Values estimated by a neural network for possibly hypothetical materials.

Task: estimate the ML-r²SCAN+rVV10 with HSE06 band edges result for Pm-3m Ca3PN(110) on P3121 Se(10-10).
Answer: valence band offset (Ca3PN relative to Se) 0.54 eV

Task: estimate the ML-r²SCAN+rVV10 with HSE06 band edges result for the P-3m1 CaMg2Sb2(0001)/C2/m Ga2O3(100) heterojunction.
Answer: valence band offset (CaMg2Sb2 relative to Ga2O3) 4.10 eV

Q: What does ML-r²SCAN+rVV10 with HSE06 band edges give for the P63/mmc MgMoN2(0001)/I-42d AgInSe2(101) heterojunction?
A: The valence band offset (MgMoN2 relative to AgInSe2) is 1.04 eV.

Q: What does ML-r²SCAN+rVV10 with HSE06 band edges give for the P-3m1 La2O3(0001)/F-43m SiC(111)B heterojunction?
A: The valence band offset (La2O3 relative to SiC) is -1.54 eV.